Properties predicted by machine learning for known or invented materials:

According to ML-hybrid DFT (HSE06), a BiAsO₄(301) slab [C2/c] (from the bulk band edges) has an E_vac − E_VBM of 8.36 eV.
At the ML-DFT (r2SCAN) level, a TaReB(102) slab [Pmma] shows a work function Φ of 4.59 eV.
According to ML-DFT (r2SCAN), Y₉Au₂In [P4/mmm] has a bulk elastic modulus of 55 GPa.
According to ML-DFT (r2SCAN), LiMgNbO4 [Pnma] (at 300 K) has a lattice thermal conductivity without isotope scattering of 3.16 W/m-K.
At the ML-DFT (r2SCAN) level, a-AlSiOxNy (Al:Si = 56:44, O:N = 78:22) (remark: a learned potential made the glass) shows an estimated E_gap (incl. tail states) of 3.57 eV.
At the ML-HSE06 with spin–orbit coupling level, the SiGe (65.625% Ge)/GaAs heterojunction on Si₀.₈₇₅Ge₀.₁₂₅(001) (remark: this method failed a lab check) shows a valence band step from GaAs to Si₀.₃₄₃₇₅Ge₀.₆₅₆₂₅ of 0.21 eV.
According to ML-r2SCAN+rVV10 with HSE06 band edges, rhombohedral YI₃(0001) grown on cubic ZnS(110) has a valence band step from ZnS to YI₃ of -0.06 eV.
At the ML-DFT (r2SCAN) level, Ba₂SrInO₆ [P2₁/c] shows a plasma frequency ωp of 0.76 eV.